Machine-learning estimates, not calculations

At the ML-r2SCAN+rVV10 level, a film of tungsten(110) on lithium aluminate (100) (remark: this method failed a lab check: a work of adhesion's change between two substrates) shows a work of separation (WoS) of 1.15 J/m^2.

According to ML-r2SCAN+rVV10, Fm-3m PbS(110) on Fd-3m Gd2Ti2O7(110) has a work of interfacial separation of 0.54 J/m^2.

According to ML-r2SCAN+rVV10, hexagonal tantalum disulfide (0001) covered by tetragonal tin(100) has a work of interfacial separation of 1.01 J/m^2.

According to ML-r2SCAN+rVV10, tetragonal magnesium hydride (110) covered by tetragonal CuAu(101) (remark: this method failed a lab check: work of separation) has a work of interfacial separation of 1.14 J/m^2.

At the ML-r2SCAN+rVV10 level, monoclinic tantalum trisulfide (10-1) covered by tetragonal TaMoN(001) shows a work of interfacial separation of 0.92 J/m^2.

According to ML-r2SCAN+rVV10, cubic V3Ge(111) covered by orthorhombic Ag3Sn(100) has a work of interfacial separation of 2.71 J/m^2.

At the ML-r2SCAN+rVV10 level, cubic zinc chromite (100) covered by cubic gold(110) (remark: this method failed a lab check: work of separation) shows a work of interfacial separation of 1.38 J/m^2.

At the ML-r2SCAN+rVV10 level, P4/mmm CoPt(100) on P-1 Mg2V2O7(001) (remark: this method failed a lab check: work of separation) shows a work of interfacial separation of 1.39 J/m^2.

At the ML-r2SCAN+rVV10 level, tetragonal tantalum dioxide (100) covered by hexagonal Zr5Al3C(10-11) shows a work of interfacial separation of 2.22 J/m^2.

According to ML-r2SCAN+rVV10, tetragonal zirconium trialuminide (001) covered by tetragonal niobium arsenide (001) has a work of interfacial separation of 3.4 J/m^2.

According to ML-r2SCAN+rVV10, cubic ZrRu(100) covered by cubic trivanadium silicide (110) has a work of interfacial separation of 5.41 J/m^2.

At the ML-r2SCAN+rVV10 level, hexagonal cadmium sulfide (11-20) covered by orthorhombic Ti6Ge5(110) (remark: this method failed a lab check: work of separation) shows a work of interfacial separation of 1.77 J/m^2.

At the ML-r2SCAN+rVV10 level, cubic copper(110) covered by cubic titanium carbide (100) shows a work of interfacial separation of 2.22 J/m^2.

According to ML-r2SCAN+rVV10, tetragonal bismuth oxyselenide (103) covered by cubic cadmium sulfide (110) has a work of interfacial separation of 0.72 J/m^2.

At the ML-r2SCAN+rVV10 level, a film of yttrium(0001) on Ta-terminated tungsten carbide-type tantalum nitride (10−11) (remark: this method has passed no lab check, and failed one on pairs that react) shows a work of separation (WoS) of 3.1 J/m^2.

According to ML-r2SCAN+rVV10, tetragonal Ta3B2(100) covered by hexagonal PtSn(10-11) has a work of interfacial separation of 3.69 J/m^2.